Estimated by a model fitted to DFT

estimated r2SCAN+rVV10 run on ZrSi2(021) [Cmcm] covered by Zr(0001) [P6_3/mmc] finished: work of separation per unit area = 3.69 J/m2
estimated r2SCAN+rVV10 run on KrF2(101) [I4/mmm] covered by MnSb(10-10) [P6_3/mmc] (remark: this method failed a lab check: work of separation) finished: work of separation per unit area = 2.48 J/m2
estimated r2SCAN+rVV10 run on FeAs2(010) [Pnnm] covered by Au(111) [Fm-3m] (remark: this method failed a lab check: work of separation) finished: work of separation per unit area = 1.75 J/m2
estimated r2SCAN+rVV10 run on RbI(100) [Fm-3m] covered by BaSb2O6(10-12) [P-31m] finished: work of separation per unit area = 0.54 J/m2
estimated r2SCAN+rVV10 run on Nb5N6(10-10) [P6_3/mcm] covered by TbZn(110) [Pm-3m] finished: work of separation per unit area = 3.5 J/m2
estimated r2SCAN+rVV10 run on Cu(001) on Ti-ended CaTiO3(010) (orthorhombic perovskite structure) (remark: this method failed a lab check: a work of adhesion's change between two substrates) finished: interface separation energy = 1.18 J/m2
estimated r2SCAN+rVV10 run on Zr3Al3C5(0001) [P6_3/mmc] covered by Hf2S(0001) [P6_3/mmc] finished: work of separation per unit area = 4.3 J/m2
estimated r2SCAN+rVV10 run on BiAlO3(11-20) [R3c] covered by ScB12(110) [Fm-3m] (remark: this method failed a lab check: work of separation) finished: work of separation per unit area = 2.78 J/m2
estimated r2SCAN+rVV10 run on Pb(001)/MgF2(100) (remark: this method failed a lab check: a work of adhesion's change between two substrates) finished: interface separation energy = 0.28 J/m2
estimated r2SCAN+rVV10 run on Cu2CdGeSe4(001) [I-42m] covered by Ni3S2(10-11) [R32] (remark: this method failed a lab check: work of separation) finished: work of separation per unit area = 0.98 J/m2
estimated r2SCAN+rVV10 run on CrSBr(001) [Pmmn] covered by Al(111) [Fm-3m] (remark: this method failed a lab check: work of separation) finished: work of separation per unit area = 0.24 J/m2
estimated r2SCAN+rVV10 run on V(110)/MoSi2(001) (remark: this method has passed no lab check, and failed one on pairs that react) finished: interface separation energy = 4.83 J/m2
estimated r2SCAN+rVV10 run on LaSF(101) [P4/nmm] covered by Ni3Sn4(001) [C2/m] (remark: this method failed a lab check: work of separation) finished: work of separation per unit area = 0.87 J/m2
estimated r2SCAN+rVV10 run on ZnAl2O4(111) [Fd-3m] covered by WC(11-20) [P-6m2] (remark: this method failed a lab check: work of separation) finished: work of separation per unit area = 3.31 J/m2
estimated r2SCAN+rVV10 run on InTe(110) [Fm-3m] covered by Co2FeSi(110) [Fm-3m] finished: work of separation per unit area = 1.88 J/m2
estimated r2SCAN+rVV10 run on YRh2(111) [Fd-3m] covered by ZrB2(10-11) [P6/mmm] finished: work of separation per unit area = 3.55 J/m2
estimated r2SCAN+rVV10 run on Ba2TiSi2O8(110) [P4bm] covered by BiVO4(11-1) [C2/c] finished: work of separation per unit area = 1.45 J/m2
estimated r2SCAN+rVV10 run on SnF4(001) [I4/mmm] covered by Ta5B6(111) [Cmmm] (remark: this method failed a lab check: work of separation) finished: work of separation per unit area = 1.85 J/m2
estimated r2SCAN+rVV10 run on RuGa2(001) [Fddd] covered by CaO(100) [Fm-3m] finished: work of separation per unit area = 0.95 J/m2
estimated r2SCAN+rVV10 run on Sb2Te2Se(0001) [R-3m] covered by Co(111) [Fm-3m] (remark: this method failed a lab check: work of separation) finished: work of separation per unit area = 1.14 J/m2
estimated r2SCAN+rVV10 run on NaI(100) [Fm-3m] covered by HoTe(100) [Fm-3m] (remark: this method failed a lab check: work of separation) finished: work of separation per unit area = 0.55 J/m2
estimated r2SCAN+rVV10 run on MgAl2O4(100) [Fd-3m] covered by MoN(10-10) [P6_3mc] (remark: this method failed a lab check: work of separation) finished: work of separation per unit area = 2.85 J/m2
estimated r2SCAN+rVV10 run on CdSe(110) [F-43m] covered by Ca2Nb2O7(110) [Fd-3m] finished: work of separation per unit area = 0.34 J/m2
estimated r2SCAN+rVV10 run on LaTe(100) [Fm-3m] covered by Ta2N(10-10) [P-31m] finished: work of separation per unit area = 1.92 J/m2
estimated r2SCAN+rVV10 run on SiO2(10-11) [P3_221] covered by PtAl(110) [P2_13] (remark: this method failed a lab check: work of separation) finished: work of separation per unit area = 2.32 J/m2
estimated r2SCAN+rVV10 run on GaAs(100) [F-43m] covered by Pb(100) [Fm-3m] (remark: this method failed a lab check: work of separation) finished: work of separation per unit area = 0.85 J/m2
estimated r2SCAN+rVV10 run on Cmcm LaRh(010) on Pnma SrCaGe(001) (remark: this method failed a lab check: work of separation) finished: work of separation per unit area = 1.13 J/m2
estimated r2SCAN+rVV10 run on Ti3AlC2(0001) [P6_3/mmc] covered by YSi2(10-11) [P6/mmm] finished: work of separation per unit area = 3.51 J/m2
estimated r2SCAN+rVV10 run on Mo2B(101) [I4/mcm] covered by PdCoO2(0001) [R-3m] finished: work of separation per unit area = 5.16 J/m2
estimated r2SCAN+rVV10 run on InGaN2(100) [Pmc2_1] [wurtzite (11-20)] covered by Mg3Nb6O11(10-10) [P-3m1] finished: work of separation per unit area = 1.79 J/m2
estimated r2SCAN+rVV10 run on SrSn(001) [Cmcm] covered by MgPd(110) [Pm-3m] finished: work of separation per unit area = 1.38 J/m2
estimated r2SCAN+rVV10 run on HoTe(100) [Fm-3m] covered by Cu(111) [Fm-3m] finished: work of separation per unit area = 1.71 J/m2